ML estimates for materials that may not exist.

Al8IrBa2 [P4/mmm, #123] by ML-r2SCAN → 450 nm reflectance 56.7 %
Sm3Si2O8Br [Pnma, #62] by ML-r2SCAN → heat capacity per unit mass at constant volume and 298 K 0.351 J/g·K
La2CaAs2 [P4/mbm, #127] by ML-r²SCAN+rVV10 → lightness in the CIE L*a*b* color space 65.7
MgGeSe2 [P1] by ML-r²SCAN+rVV10 → vibrational free energy F_vib at T = 100 K 23.4 meV per atom
Ca3MgCo [Pm-3m] by ML-r2SCAN → lowest plasmon energy 8.4 eV
Zr4Ca4O11 [P1, #1], at 300 K by ML-r2SCAN → thermal diffusivity α (lattice only) 1.21 mm²/s
Ni3Cr3S8 [R-3m] by ML-r2SCAN → stiffness coefficient c12 60 GPa
Ga3ZrIr4 [Pmmm, #47] by ML-r2SCAN → stiffness coefficient c12 187 GPa